Output of a DFT surrogate for known or invented materials:

Zr(0001) on Ca-ended CaZrO3(010) (orthorhombic perovskite structure) | ML-r²SCAN+rVV10 (remark: this method failed a lab check) | work of separation: 1.71 J/m2